ordered Ga0.75Al0.25P [P-43m, No. 215], Al diffusing interstitially, ion charge: 3, path: the easiest
functional: ML-HSE06 on a learned potential's paths
migration barrier: 1.3 eV

barium copper oxide BaCu2O2 [I41/amd, No. 141], (001) surface, from the bulk band edges
functional: ML-HSE06
ionization potential: 4.0 eV

Ti2NbFe intermetallic [P4/mmm, No. 123], (210) surface
functional: ML-r²SCAN
work function: 3.8 eV

ordered Sr2NBr0.5I0.5 [R-3m, No. 166]
functional: ML-r2SCAN+rVV10
hole mass: 13 m_e

Ba2SrTeO6 [C2/m], at 300 K
functional: ML-r2SCAN+rVV10
isotopically pure lattice thermal conductivity: 1.0 W/(m K)

crystalline Mo3PtN4 in contact with amorphous ZrO2
functional: ML-r²SCAN
remark: a learned potential made the glass
unrelaxed work of separation: 2.3 J/m²

Ta5Si3 deposited on O-terminated diamond (110)
functional: ML-r²SCAN
interface energy: -1.6 J/m²

Ru (elemental ruthenium) [P63/mmc, No. 194], dilute W impurity
functional: ML-r²SCAN
heat of solution from its element: -0.2 eV

LaGaO3 (110) (Pnma)/Bi2O2Se (103) (I4/mmm) interface
functional: ML-r2SCAN+rVV10 with HSE06 band edges
valence offset (film less substrate): -1.9 eV

ordered HgSn0.5Si0.5P2 [I-4, No. 82]
functional: ML-r²SCAN
electronic permittivity: 13

YAg on 6H-SiC(0001)
functional: ML-r2SCAN with HSE06 band edges
remark: this method failed a lab check
electron barrier: 1.1 eV

SrCuMg2 [Cmcm]
functional: ML-r²SCAN
resistivity at 300 K: 16 μΩ cm

Sb (0001) on a CaTiO3 (001) substrate
functional: ML-r2SCAN+rVV10
remark: this method failed a lab check
work of separation: 0.3 J/m²

hafnium beryllium germanide HfBe3Ge3 [Pm-3m, No. 221]
functional: ML-r²SCAN
shear modulus: 22 GPa

Y3Pd3Al2 [P63/mcm]
functional: ML-r²SCAN
shear modulus: 35 GPa

zirconium cobalt germanide ZrCoGe2 [Pbam, No. 55]
functional: ML-r²SCAN
bulk modulus: 147 GPa

β-In0.5Ga1.5O3/β-Al0.75In0.25GaO3 on β-Al0.75In0.5Ga0.75O3(010)
functional: an ML model of a dielectric-dependent hybrid with spin–orbit coupling
remark: this method failed a lab check
hole barrier from the first layer into the second: 0.0 eV

single-layer Bi2Se3/Os (10-10) interface
functional: ML-r2SCAN+rVV10
unrelaxed work of separation: 4.2 J/m²

Ca2MgSi2O7 [P-421m]
functional: ML-r²SCAN
hole mass: 5 m_e

Nb2Co2InBi intermetallic [I-42d, No. 122]
functional: ML-r²SCAN
mean electron effective mass: 1.2 electron masses

ordered Ga0.125Al0.875N [Cm, No. 8], N-on-Ga antisite
functional: ML-r2SCAN with HSE06 band edges
remark: further charges may be stable
transition level above valence band (0/-1): 2.8 eV

C10H12ClCuNO4 [P-1, No. 2]
functional: ML-HSE06
predicted band gap: 3.6 eV

ordered LiTe0.5S1.5 [Immm, No. 71]
functional: ML-HSE06
predicted band gap: 1.0 eV

Sb (0001) on a Ni2B (112) substrate
functional: ML-r2SCAN+rVV10
remark: this method failed a lab check
work of separation: 1.8 J/m²

SrY2S3 [Immm], (114) surface
functional: ML-r²SCAN
work function: 1.9 eV

melt-quenched amorphous AlSiScOx (Al:Si:Sc = 65:20:15)
functional: ML-r²SCAN
remark: a learned potential made the glass
formation energy: -3.2 eV/atom

β-Y0.25Sc0.5Ga1.25O3–β-(AlxGa1−x)2O3 (x = 0.375) heterointerface, pseudomorphic on β-Ga2O3(−201)
functional: an ML model of a dielectric-dependent hybrid with spin–orbit coupling
remark: this method failed a lab check
electron barrier from the first layer into the second: -0.1 eV

Ba3SnTe [Pnma], temperature: 300
functional: ML-r2SCAN+rVV10
mean lattice thermal conductivity with one isotope of each element at 300 K by the Boltzmann equation in r2SCAN: 0.8 W/(m K)

Ir (001) on a WO3 (−101) substrate
functional: ML-r2SCAN+rVV10 with HSE06 band edges
electron barrier: 0.1 eV

Pt3Pd on amorphous HfO2 with 7 O/nm² between them
functional: ML-r²SCAN
remark: a learned potential made the glass; this method failed a lab check
effective work function: 6.3 eV

Tl2CdSiTe4(102) surface [I-42m, No. 121]
functional: ML-r2SCAN+rVV10
ionization potential: 4.9 eV

F-43m CdTe(110) on C2/c SrGeO3(10-1)
functional: ML-r2SCAN+rVV10
remark: this method failed a lab check
work of separation: 0.5 J/m²